- NiCdS4 in C2/m: ML-r2SCAN+rVV10 (remark: without LO-TO splitting) ω_max(Γ) 449 cm^-1
- HgTeS3 in No. 144: ML-r2SCAN+rVV10 (remark: without LO-TO splitting) ω_max(Γ) 365 cm^-1